# ML estimates for materials that may not exist (not calculations)

Cu2CdY3CaTe10Se3 (I-42m) / ML-r2SCAN+rVV10, quasi-harmonic to first order / mean linear thermal expansion at 300 K by r2SCAN: 15.0 10⁻⁶/K
P42/nmc Nb4O5(100) on Fm-3m CaSe(100) / ML-r2SCAN+rVV10 with HSE06 band edges (remark: this method failed a lab check) / electron barrier: 0.71 eV